crystal; functional; remark; Schottky barrier to the conduction band [eV]
TaGe2 on CdTe(001); ML-r2SCAN with HSE06 band edges; this method failed a lab check; 0.44
diamond (110)–Ni3Ga interface; ML-r2SCAN with HSE06 band edges; this method failed a lab check; 4.25
Hf2Ga3 on AlN(0001); ML-r2SCAN with HSE06 band edges; this method failed a lab check; 2.45
InGaP2 (110)–Pd3B interface; ML-r2SCAN with HSE06 band edges; this method failed a lab check; 0.91
AlN (000-1)–VH2 interface; ML-r2SCAN with HSE06 band edges; this method failed a lab check; 2.70
AlN (000-1)–RuB2 interface; ML-r2SCAN with HSE06 band edges; this method failed a lab check; 1.79
6H-SiC (0001)–MgAu interface; ML-r2SCAN with HSE06 band edges; this method failed a lab check; 1.21
AlN (0001)–NbH2 interface; ML-r2SCAN with HSE06 band edges; this method failed a lab check; 1.75
6H-SiC (000-1)–HfPd3 interface; ML-r2SCAN with HSE06 band edges; this method failed a lab check; 1.01
HfPd3 on c-BN(110); ML-r2SCAN with HSE06 band edges; this method failed a lab check; 2.78
CdSe (10-10)–ZrCu5 interface; ML-r2SCAN with HSE06 band edges; this method failed a lab check; -0.19
c-BN (001)–Zr2Ni interface; ML-r2SCAN with HSE06 band edges; this method failed a lab check; 3.47
O-terminated diamond (111)–NbZn3 interface; ML-r2SCAN with HSE06 band edges; this method failed a lab check; 3.85
Lu5Si3 on Si(001), with segregated Au; ML-r2SCAN with HSE06 band edges; this method failed a lab check; 0.19
YIn on ZnO(0001); ML-r2SCAN with HSE06 band edges; this method failed a lab check; -0.37
V3Sb on AlGaN2(0001); ML-r2SCAN with HSE06 band edges; this method failed a lab check; 1.00